Formula, Symmetry, Functional, Result
monoclinic Ba1 Sn7, "C2/m, monoclinic", ML-r²SCAN, smallest principal plasma frequency 2.8 eV
monoclinic ordered Hf0.75Ti2.25Te3Se, "P2/m, monoclinic", ML-r²SCAN, B/G ratio 1.4